At the ML-r2SCAN level, CaSiO₃ [No. 62] shows a clamped-ion dielectric permittivity ε(∞) of 3.52.

According to an ML model of a dielectric-dependent hybrid + spin-orbit coupling, the interface of β-Lu₁.₅Ga₀.₅O₃ with β-Al₀.₅In₀.₂₅Ga₁.₂₅O₃ on a (010) β-In₀.₂₅Ga₁.₇₅O₃ substrate (remark: this method failed a lab check) has a band offset CBM(β-Al₀.₅In₀.₂₅Ga₁.₂₅O₃) − CBM(β-Lu₁.₅Ga₀.₅O₃) of -1.10 eV.

At the ML-r2SCAN+rVV10 level, 53ZnO–33SiO₂–14WO₃ glass (mol%) (remark: a learned potential made the glass) shows a Young's modulus E of 67 GPa.

According to ML-r2SCAN+rVV10 with HSE06 band edges, Ni (001) deposited on Al₂SiO₅ (101) has a φBn of 2.90 eV.

According to ML-HSE06 with spin-orbit coupling where it matters, averaged at 300 K, ordered Ba₀.₇₅Sr₀.₂₅Te [No. 225] has a direction-averaged hole mass from HSE06 of 0.62 m_0.

According to ML-HSE06, copper tin sulfide (Cu₇SnS₈) [No. 216] has an estimated Eg of 0.00 eV.

According to ML-RPBE, the (11-1) surface of Ta2V3Al8 [C2/m] has a ΔE_H (RPBE) of -0.53 eV.

At the ML-r2SCAN level, the (100) surface of TiZnAl2 [P4/mmm] shows a surface energy γ of 1.87 J/m².